Machine-learning estimates for possibly hypothetical materials.

| crystal | symmetry | functional | K<sub>0</sub> [GPa] |
|---|---|---|---|
| Te<sub>3</sub>BPd | Cmcm | ML-DFT-r2SCAN | 34.4 |